Machine-learning estimates, not calculations

We ran ML-predicted r²SCAN+rVV10 on the YH2 (111) (Fm-3m)/CdCl2 (0001) (R-3m) interface (remark: this method failed a lab check: work of separation) and found that its work of separation is 0.61 J/m².

We ran ML-predicted r²SCAN+rVV10 on the Mg3Sb2 (10-11) (P-3m1)/Li2Te (111) (Fm-3m) interface and found that its work of separation is 0.6 J/m².